Approximate values from a learned model for known or invented materials (not simulated directly).

ML-r²SCAN predicts that ScIn2Au4Al in R-3m has a R(650 nm) of 71.7 %.
ML-r²SCAN predicts that Hf5Y3 in P4/mmm, No. 123 has a R(650 nm) of 55.9 %.
ML-r²SCAN gives Sr2Y6Ni in Fm-3m, No. 225 a R(650 nm) of 55.1 %.
ML-r²SCAN gives MnCu3Hf4 in Pmmm, No. 47 a R(650 nm) of 51.6 %.
ML-r²SCAN gives Hf2RhAg2 in P4/mbm a R(650 nm) of 49.4 %.
ML-r²SCAN+rVV10 gives TiCr2Te6As6Rh2 in Immm, No. 71 a R(650 nm) of 50.1 %.
ML-r²SCAN gives Zr5W5Ge6 in Amm2, No. 38 a R(650 nm) of 53.3 %.
ML-r²SCAN gives Ca6Ag4Sn3Pt4 in Amm2 a R(650 nm) of 55.1 %.
ML-r²SCAN+rVV10 gives GePo3 in Cmcm, No. 63 a R(650 nm) of 78.4 %.
ML-r²SCAN predicts that K2CoSi2Hg2Ru5 in P-4m2, No. 115 has a R(650 nm) of 50.2 %.
ML-r²SCAN gives Y3NiO2 in Immm, No. 71 a R(650 nm) of 42.5 %.
ML-r²SCAN gives Sr8CuAg7Sn2P2 in R-3m a R(650 nm) of 44.7 %.